Estimated by a model fitted to DFT

Within ML-predicted HSE06, Cu on Zr's site next to Sr on Zr's site in monoclinic ZrO2 in P21/c is found to have a binding energy Eb for (Cu_Zr-Sr_Zr) (q = -3) formed from Cu_Zr (q = -1) + Sr_Zr (q = -2) (positive = bound) of 0.55 eV.

Phosphorus on the lanthanum site neighboring silicon on the oxygen site (PLa–SiO) in hexagonal La₂O₃ was studied in ML-estimated HSE06, where its binding energy Eb for (P_La-Si_O) (q = -4) formed from P_La (q = -2) + Si_O (q = -2) (positive = bound) equals 1.56 eV.

Within surrogate HSE06, S on O's site next to interstitial Co in InGaZnO4 in P2/m (an ordered alloy) is found to have a binding energy Eb for neutral pair from neutral constituents (positive = bound) of 0.09 eV.

Within surrogate HSE06, calcium on the indium site neighboring a missing oxygen atom (CaIn–VO) in c-In₂O₃ is found to have a binding energy Eb for EF at the CBM (positive = bound) of 0.94 eV.

Sodium on the molybdenum site neighboring nitrogen in an interstitial position (Na_Mo–Nᵢ) in 2H-MoS₂ in P6₃/mmc was studied in surrogate HSE06, where its binding energy Eb for neutral pair from neutral constituents (positive = bound) equals 2.18 eV.

Within ML-HSE06, silver on the aluminum site neighboring rhenium on the lanthanum site (AgAl–ReLa) in rhombohedral LaAlO₃ is found to have a binding energy Eb for EF at the VBM (positive = bound) of -0.1 eV.

A sulfur substitutional neighboring sodium in an interstitial position (S_Si–Naᵢ) in diamond cubic Si was studied in estimated HSE06, where its binding energy Eb for (S_Si-Naᵢ) (q = +1) formed from S_Si (q = 0) + Naᵢ (q = +1) (positive = bound) equals 0.68 eV.

Silver on the boron site neighboring oxygen on the nitrogen site (AgB–ON) in cubic BN was studied in estimated HSE06 (remark: shallow levels aren't counted), where its (0/-1) charge transition level above the VBM equals 1.73 eV.